Compound & Symmetry & System & Theory & Remark & Result \\
\hline
Cu6 Ga4 Hf1 Zn2 & #71 & - & ML-r²SCAN & - & stiffness coefficient c33 218 GPa \\
Cu2 Pd8 Se1 & #71 & - & ML-r²SCAN & - & saturation magnetization 0.04 T \\
Ga2 La1 Mg1 Rh2 & #164 & - & ML-r²SCAN & - & D(EF) 0.39 per eV per atom \\
Cu1 H2 Zr2 & #12 & - & ML-r²SCAN & - & energy of cohesion 4.4 eV per atom \\
Mg1 Te1 & #194 & Al on the Mg site & ML-r2SCAN+rVV10 with HSE06 band edges & further charges may be stable & (+1/0) charge transition level below the CBM 0.1 eV \\
La3SbSe2 & Immm & - & ML-r2SCAN+rVV10 & - & ε″ (interband, 1 eV) 1.2 \\
CrB-type TaB(111)/zinc-blende BeTe(110) interface & - & - & ML-r2SCAN+rVV10 with HSE06 band edges & this method failed a lab check & p-type SBH 1.1 eV \\
LiCuF3 & Cc & - & ML-r2SCAN + spin-orbit coupling & - & spin-orbit-induced spin splitting in the conduction band 0 meV \\
Ca3Mg4Au4 & Immm & - & ML-r²SCAN & - & lightness (L*) 88 \\
H3 Li1 Mg1 & #62 & - & ML-r²SCAN & - & vt 5.1 km s⁻¹ \\
Na3 Rb1 S2 & #12 & - & ML-r²SCAN & - & first-order pressure coefficient of the electronic gap 123 meV/GPa \\
Al12 Hf1 Sc4 Y12 Zr3 & #99 & - & ML-r²SCAN & - & optical reflectivity R at 650 nm 57 % \\
BaAsSbO6 & P312 & - & ML-r2SCAN+U & - & phonon free energy at 50 K 72 meV/atom \\
Ga1 Mg2 N4 V1 & #31 & - & ML-r²SCAN & - & maximum k_t² 5.1 % \\
As2 La4 S1 Te1 & #74 & - & ML-r2SCAN+rVV10 & - & real part of the dielectric function at 633 nm 6 \\
BaZn2PSO3F2 & Pnma & - & ML-r²SCAN & - & phonon free energy at 1000 K -277 meV/atom \\
Cu1 Mg1 Pd1 & #40 & - & ML-r²SCAN & - & mean sound speed 2.7 km s⁻¹ \\
P2 Sr2 Zn1 & #72 & - & ML-r2SCAN+rVV10 & - & energy separation to the next conduction band 0.3 eV \\
Ba1 Co1 Mn1 O5 Y1 & #166 & - & ML-r²SCAN & - & T_ord (mean field) 616 K \\
Ce7YCr4N12 & Cm & - & ML-r²SCAN & - & D(EF) 0.54 per eV per atom \\
Al1 B4 Y3 & #47 & - & ML-r²SCAN & - & optical reflectivity R at 450 nm 43 % \\
rhombohedral Ti5Al2C3(0001) deposited on orthorhombic Ti3B4(001) & - & - & ML-r2SCAN+rVV10 & - & interfacial contact potential 0.9 eV \\
Ba3 O7 Se2 & #139 & - & ML-r²SCAN & - & bulk modulus −V(∂P/∂V) 78 GPa \\
RbNa3Li12Ge4O16 & I4/m & - & ML-HSE & - & refractive index n 1.64 \\